Approximate values from a learned model for known or invented materials (not calculations):

orthorhombic Fr2IrO3(001) (Immm) by ML-RPBE -> E_ads(Cl) from RPBE -0.86 eV
Sc4Te3As2Au2 (Cmcm) by ML-HSE06 hybrid DFT -> predicted band gap 0.04 eV
hexagonal C2GaPTa4 (P63/mmc) by ML-r2SCAN meta-GGA -> formation energy from the elements -0.71 eV/atom
orthorhombic Cl4Na2Pb (Pbam) by ML-r2SCAN+U -> average electron effective mass 0.89 m₀
amorphous Fe75B20Ga5 by ML-r2SCAN meta-GGA (remark: a learned potential made the glass; the modulus is about 15% above a fully relaxed glass's) -> tensile modulus 168 GPa
orthorhombic MoO7Si2 (I212121) by ML-r2SCAN+rVV10 -> formation energy from the elements -2.60 eV/atom
triclinic C10H2Cl4F3NO2 (P-1) by ML-r2SCAN+rVV10 -> average electron effective mass 6.5 m₀
Mg2Cu2Ge (I-4), Cu and Ge on each other's sites, charge: 0 by ML-r2SCAN meta-GGA -> total energy change on exchanging the positions of two nearby atoms 0.77 eV